Learned estimates of DFT results for known or invented materials (not simulated directly).

formula & symmetry & case & theory & remark & result \\
\hline
NaRbInSb2 & Pnma & temperature: 300 & ML-r²SCAN+rVV10 & - & mean lattice thermal conductivity with one isotope of each element at 300 K by the Boltzmann equation in r2SCAN 0.48 W/(m K) \\
β-AlGaO3/β-AlIn0.5Ga0.5O3 on β-AlGaO3(001) & - & - & an ML model of a dielectric-dependent hybrid + spin-orbit coupling & this method failed a lab check & electron barrier from the first layer into the second -0.96 eV \\
ZrNi/Ge (001) interface & - & - & ML-r2SCAN & - & interface energy -0.09 J/m² \\
HfTiTa2Al3 & P-6m2 & - & ML-r²SCAN, quasi-harmonic to first order & - & mean linear thermal expansion at 300 K by r2SCAN 7.3 10⁻⁶/K \\
monolayer SnS2 on Ru(0001) & - & - & ML-r²SCAN+rVV10 & - & unrelaxed work of separation 6.29 J/m² \\
P3121 GeO2(01-11) on R-3 SbI3(0001) & - & - & ML-r²SCAN+rVV10 with HSE06 band edges & - & valence offset (film less substrate) -3.02 eV \\
Li3MnAg12F24 & Amm2 & - & ML-r2SCAN & without LO-TO splitting & top optical phonon 538 cm⁻¹ \\
Ta3Se2 & I4/mmm & - & ML-r²SCAN+D4 & - & predicted band gap 0.00 eV \\